Estimates for ideal, clean interfaces

At the ML-estimated r2SCAN+rVV10 level, HfB2 (10-11) with a MgAu (100) overlayer shows a work of separation of 2.32 J/m².
According to ML-estimated r2SCAN+rVV10, Hf (0001) deposited on NbB (111) (CrB structure) (remark: this method has passed no lab check, and failed one on pairs that react) has a work of separation of 4.71 J/m².
According to ML-estimated r2SCAN+rVV10, Pm-3m ScAl3(111) on Fm-3m Al(100) has a work of separation of 2.01 J/m².
According to ML-estimated r2SCAN+rVV10, P-6m2 TaN(10-10) on Pm-3m CsBr(100) (remark: this method failed a lab check: work of separation) has a work of separation of 0.25 J/m².
At the ML-estimated r2SCAN+rVV10 level, SmRh (100) with a Ni3C (10-14) overlayer shows a work of separation of 4.15 J/m².
At the ML-estimated r2SCAN+rVV10 level, Ca (001) deposited on BaF2 (110) (fluorite structure) (remark: this method failed a lab check: a work of adhesion's change between two substrates) shows a work of separation of 0.61 J/m².
At the ML-estimated r2SCAN+rVV10 level, CaAg (001) with a TiB (001) overlayer shows a work of separation of 2.32 J/m².
According to ML-estimated r2SCAN+rVV10, SnO2 (100) with a CaSnF6 (01-12) overlayer has a work of separation of 0.95 J/m².
According to ML-estimated r2SCAN+rVV10, PtSi (100) with an In (001) overlayer has a work of separation of 2.09 J/m².
At the ML-estimated r2SCAN+rVV10 level, GeSe (001) with a Ti (0001) overlayer (remark: this method failed a lab check: work of separation) shows a work of separation of 3.12 J/m².
At the ML-estimated r2SCAN+rVV10 level, Pnnm PtGe2(110) on I-4 Zr3Te(101) shows a work of separation of 2.61 J/m².
According to ML-estimated r2SCAN+rVV10, I4/mmm VNi3(001) on Fddd RuGa2(010) (remark: this method failed a lab check: work of separation) has a work of separation of 3.98 J/m².